{"compound": "monoclinic Si2MoO7", "space_group": "P21", "method": "ML-r2SCAN+rVV10", "predicted VBM–CBM gap [eV]": 2.76}
{"compound": "hexagonal ScU3As4", "space_group": "P63/mmc", "method": "ML-r2SCAN meta-GGA", "bulk modulus [GPa]": 84}
{"compound": "orthorhombic NiSnTe", "space_group": "Pca21", "method": "ML-r2SCAN meta-GGA", "bulk modulus [GPa]": 88}
{"compound": "tetragonal LaAg2Sn2", "space_group": "I4/mmm", "method": "ML-r2SCAN meta-GGA", "bulk resistivity at room temperature [micro-ohm cm]": 20.6}
{"compound": "RuSiB", "space_group": "C2/m", "system": "(11-2) surface", "method": "ML-r2SCAN meta-GGA", "workfunction [eV]": 4.90}
{"compound": "V3Pt deposited on BeTe(001)", "method": "ML-r2SCAN meta-GGA", "γ_int [J/m²]": 1.44}
{"compound": "anti-ThCr2Si2-type Gd2BiO2(101) on top of monoclinic SrAl4O7(100)", "method": "ML-r2SCAN+rVV10", "remark": "this method failed a lab check", "interface separation energy [J/m²]": 1.37}
{"compound": "triclinic KAuI6", "space_group": "P-1", "method": "ML-HSE06 hybrid DFT", "predicted VBM–CBM gap [eV]": 1.40}
{"compound": "monoclinic CrS3 (chromium trisulfide)", "space_group": "P21/c", "method": "ML-r2SCAN+rVV10", "formation energy [eV/atom]": -0.53}
{"compound": "rhombohedral CsRb2Ag3Bi2", "space_group": "R-3m", "method": "ML-r2SCAN meta-GGA", "r2SCAN high-frequency relative permittivity": 8.1}
{"compound": "(112)-oriented tetragonal Hf3Nb3Al2Fe6Tc2 surface", "space_group": "I-4m2", "method": "ML-r2SCAN meta-GGA", "workfunction [eV]": 3.93}
{"compound": "NiB deposited on CdSe(000-1)", "method": "ML-r2SCAN meta-GGA", "γ_int [J/m²]": 1.09}
{"compound": "hexagonal NiSi (nickel monosilicide)", "space_group": "P-62m", "system": "(0001)-oriented surface", "method": "ML-r2SCAN meta-GGA", "r²SCAN adsorption energy of CO [eV]": -1.22}
{"compound": "tetragonal CaMo2Ag", "space_group": "I4/mmm", "system": "neutral V_Mo center, Mo-rich conditions", "method": "ML-DFT (PBEsol)", "formation energy E_f [eV]": 1.72}
{"compound": "hexagonal Al5C3N", "space_group": "P63mc", "system": "Rh_C center", "method": "ML-r2SCAN with HSE06 band edges", "remark": "further charges may be stable", "(0/1−) thermodynamic transition level above the valence band edge [eV]": 1.17}
{"compound": "amorphous tantalum boron oxide (Ta0.91B0.09O2.41)", "method": "ML-r2SCAN+rVV10", "remark": "a learned potential made the glass", "formation energy per atom (E_form) [eV/atom]": -2.98}
{"compound": "(10-1)-oriented monoclinic SrGaTeO5 surface", "space_group": "C2/c", "method": "ML-r2SCAN+U+rVV10", "E_surf [J/m²]": 0.64}
{"compound": "β-Al0.75In0.5Ga0.75O3/β-Ga1.75Al0.25O3 interface (substrate: β-Y2O3(−201))", "method": "an ML model of a dielectric-dependent hybrid with spin–orbit coupling", "remark": "this method failed a lab check", "conduction band step from β-Al0.75In0.5Ga0.75O3 to β-Al0.25Ga1.75O3 [eV]": -0.06}
{"compound": "(110)-oriented cubic AuSnTe surface", "space_group": "P213", "method": "ML-r2SCAN meta-GGA", "workfunction [eV]": 4.78}
{"compound": "amorphous zirconium phosphorus bismuth oxide (P/(Zr+P+Bi) = 0.35, Bi/(Zr+P+Bi) = 0.13)", "method": "ML-r2SCAN meta-GGA", "remark": "a learned potential made the glass", "ε(0)": 14.4}
{"compound": "orthorhombic Bi2MoO6", "space_group": "Aea2", "system": "Mg_Bi center", "method": "an ML model of the study of a defect (r2SCAN, against HSE06's band edges)", "remark": "further charges may be stable", "ΔEf of the defect at midgap under optimal growth conditions for its formation [eV]": 1.39}
{"compound": "Sr4Be2Sb2S3", "space_group": "P-3m1", "method": "ML-r2SCAN+rVV10", "remark": "without LO-TO splitting", "highest optical phonon frequency at Γ [cm-1]": 539}
{"compound": "2L-YCuP2S6", "method": "ML-r2SCAN+rVV10", "remark": "this method failed a lab check", "separation work [J/m²]": 0.241}
{"compound": "hexagonal LaTa7O19 (lanthanum heptatantalate)", "space_group": "P-6c2", "method": "ML-r2SCAN meta-GGA", "direction-averaged phonon thermal conductivity of the isotopically pure crystal at 300 K from the Boltzmann transport equation with r2SCAN [W/(m·K)]": 2.06}